Approximate values from a learned model for possibly hypothetical materials (not first-principles results).

When Hf2HPd4 in P422, no. 89 is calculated with ML-r2SCAN, the resistivity × MFP along the best axis is 16.0 ×10⁻¹⁶ Ω m².

When Sc7Au2S2 in Imm2, no. 44 is calculated with ML-r2SCAN, the resistivity × MFP along the best axis is 10.7 ×10⁻¹⁶ Ω m².

When MoFe3Mn4 in Pmma, no. 51 is calculated with ML-r2SCAN, the resistivity × MFP along the best axis is 14.2 ×10⁻¹⁶ Ω m².

We ran ML-r²SCAN+rVV10 on K3GeBi2O3F2 in C2/m, no. 12 and found that its resistivity × MFP along the best axis is 28.7 ×10⁻¹⁶ Ω m².

We ran ML-r²SCAN+U on MnAm2BiO7 in Imma, no. 74 and found that its resistivity × MFP along the best axis is 48.4 ×10⁻¹⁶ Ω m².

When TaMg2Se4S2 in P3m1, no. 156 is calculated with ML-r²SCAN+rVV10, the resistivity × MFP along the best axis is 24.8 ×10⁻¹⁶ Ω m².

We ran ML-r2SCAN on Pt5Cu2In in P3, no. 143 and found that its resistivity × MFP along the best axis is 14.3 ×10⁻¹⁶ Ω m².

We ran ML-r²SCAN+rVV10 on InBiGe in P3m1 and found that its resistivity × MFP along the best axis is 11.8 ×10⁻¹⁶ Ω m².

When ScMg2Ga in I4/mmm, no. 139 is calculated with ML-r2SCAN, the resistivity × MFP along the best axis is 14.5 ×10⁻¹⁶ Ω m².

We ran ML-r2SCAN on CaRh6Si4 in P-6m2, no. 187 and found that its resistivity × MFP along the best axis is 18.5 ×10⁻¹⁶ Ω m².

We ran ML-r2SCAN on ZnGa4S8 in R-3m, no. 166 and found that its resistivity × MFP along the best axis is 33.0 ×10⁻¹⁶ Ω m².

We ran ML-r2SCAN on ScNi6N6 in P6/mmm, no. 191 and found that its resistivity × MFP along the best axis is 14.0 ×10⁻¹⁶ Ω m².

We ran ML-r2SCAN on Y3Rh9Sn3B2 in P-62m, no. 189 and found that its resistivity × MFP along the best axis is 15.9 ×10⁻¹⁶ Ω m².

When ScTaGe5 in P-31m is calculated with ML-r2SCAN, the resistivity × MFP along the best axis is 16.2 ×10⁻¹⁶ Ω m².

We ran ML-r2SCAN on Sc2TiGe4P3 in P-4m2, no. 115 and found that its resistivity × MFP along the best axis is 14.4 ×10⁻¹⁶ Ω m².

When LiMgPd4Sn2 in R-3m, no. 166 is calculated with ML-r2SCAN, the resistivity × MFP along the best axis is 9.7 ×10⁻¹⁶ Ω m².

We ran ML-r2SCAN on Y8Ni2S in C2/m, no. 12 and found that its resistivity × MFP along the best axis is 25.0 ×10⁻¹⁶ Ω m².

We ran ML-r2SCAN on Ca3Ru8Ga in R3m, no. 160 and found that its resistivity × MFP along the best axis is 10.6 ×10⁻¹⁶ Ω m².

We ran ML-r2SCAN on LaYMg3Ni6Sn in P21/m, no. 11 and found that its resistivity × MFP along the best axis is 14.3 ×10⁻¹⁶ Ω m².

We ran ML-r2SCAN on ScRh2Ge2 in I4/mmm, no. 139 and found that its resistivity × MFP along the best axis is 10.6 ×10⁻¹⁶ Ω m².

When La2Ir4Ge3Sb in P-4m2, no. 115 is calculated with ML-r2SCAN, the resistivity × MFP along the best axis is 15.0 ×10⁻¹⁶ Ω m².

We ran ML-r2SCAN on Sr2Rh3ZnSi4 in P-4m2, no. 115 and found that its resistivity × MFP along the best axis is 10.1 ×10⁻¹⁶ Ω m².

We ran ML-r2SCAN on GaIr3 in P4/mmm, no. 123 and found that its resistivity × MFP along the best axis is 6.80 ×10⁻¹⁶ Ω m².

We ran ML-r2SCAN on CaZr4P5 in R-3m and found that its resistivity × MFP along the best axis is 16.0 ×10⁻¹⁶ Ω m².

When V3SiC in Cmcm is calculated with ML-r2SCAN, the resistivity × MFP along the best axis is 10.7 ×10⁻¹⁶ Ω m².

We ran ML-r2SCAN on ZrAu2Zn3 in P6/mmm, no. 191 and found that its resistivity × MFP along the best axis is 12.8 ×10⁻¹⁶ Ω m².

When MnPd in P4/mmm is calculated with ML-r2SCAN, the resistivity × MFP along the best axis is 41.0 ×10⁻¹⁶ Ω m².

When TiAg6Pd in P4/mmm, no. 123 is calculated with ML-r2SCAN, the resistivity × MFP along the best axis is 15.2 ×10⁻¹⁶ Ω m².

We ran ML-r2SCAN on Ca4EuGa5 in P4/mmm, no. 123 and found that its resistivity × MFP along the best axis is 13.7 ×10⁻¹⁶ Ω m².

When In2P3 in R-3m, no. 166 is calculated with ML-r2SCAN, the resistivity × MFP along the best axis is 19.9 ×10⁻¹⁶ Ω m².

When Sr2GaSn in P21/m, no. 11 is calculated with ML-r2SCAN, the resistivity × MFP along the best axis is 25.1 ×10⁻¹⁶ Ω m².

We ran ML-r2SCAN on Mg5NiAgPd in I4/mcm, no. 140 and found that its resistivity × MFP along the best axis is 12.5 ×10⁻¹⁶ Ω m².